Machine-learning estimates, not calculations

cubic Y2O3(110) covered by rhombohedral LaAlO3(11-20) was studied in ML-estimated r²SCAN+rVV10, where its interfacial work of separation equals 1.8 J/m².
Within ML-estimated r²SCAN+rVV10, P42/mnm TaO2(100) on Pm-3m YMg(110) is found to have an interfacial work of separation of 1.76 J/m².
Within ML-estimated r²SCAN+rVV10, the Ca(001)–ZrC(110) interface (remark: this method has passed no lab check, and failed one on pairs that react) is found to have an interfacial work of separation of 2.73 J/m².
Within ML-estimated r²SCAN+rVV10, cubic RuGe(100) covered by CrB-type TaB(010) (remark: this method failed a lab check: work of separation) is found to have an interfacial work of separation of 4.57 J/m².
tetragonal Sr4P2O(110) covered by tetragonal ZnF2(110) was studied in ML-estimated r²SCAN+rVV10, where its interfacial work of separation equals 0.79 J/m².
Within ML-estimated r²SCAN+rVV10, SnSe(010) [Cmcm] covered by trigonal Ta2C(01-11) (remark: this method failed a lab check: work of separation) is found to have an interfacial work of separation of 1.67 J/m².
trigonal Sm2O2Se(01-11) covered by orthorhombic CaH2(011) was studied in ML-estimated r²SCAN+rVV10, where its interfacial work of separation equals 0.97 J/m².
Within ML-estimated r²SCAN+rVV10, tetragonal Nb4O5(100) covered by tetragonal Mo5Si3(100) is found to have an interfacial work of separation of 3.96 J/m².
Within ML-estimated r²SCAN+rVV10, cubic SrMg(100) covered by hexagonal YGa2(11-20) is found to have an interfacial work of separation of 2.03 J/m².
tetragonal CoGa3(111) covered by β-Ta2N(0001) was studied in ML-estimated r²SCAN+rVV10, where its interfacial work of separation equals 4.14 J/m².
Within ML-estimated r²SCAN+rVV10, Cmcm Nb2B3(111) on Pnma NiSi(001) is found to have an interfacial work of separation of 3.31 J/m².
Within ML-estimated r²SCAN+rVV10, I4/mcm Hf2Ge(211) on P2/c MgWO4(010) (remark: this method failed a lab check: work of separation) is found to have an interfacial work of separation of 1.35 J/m².